Machine-learning estimates, not calculations

Q: What does ML-HSE06 hybrid DFT give for an As atom occupying a Si lattice site complexed with an Y atom occupying a Si lattice site in α-quartz silicon(IV) oxide (remark: shallow levels aren't counted)?
A: The charge-state transition level (2−/0) under the CBM is 2.43 eV.

Task: estimate the ML-estimated HSE06 hybrid DFT result for a Cl atom occupying a N lattice site complexed with a Sc atom occupying an Al lattice site in aluminium nitride (remark: shallow levels aren't counted).
Answer: charge-state transition level (0/+) under the CBM 0.82 eV

Task: estimate the estimated HSE06 hybrid DFT result for Ca on In's site next to S on O's site in bixbyite In2O3 (space group Ia-3) (remark: shallow levels aren't counted).
Answer: charge-state transition level (+/3+) referenced to the VBM 1.34 eV

Q: What does ML-predicted HSE06 hybrid DFT give for F on O's site next to interstitial Na in InGaZnO4 (space group P2/m) (an ordered alloy)?
A: The pair binding energy (> 0 is attractive) for p-type limit, E_F = E_v is -0.29 eV.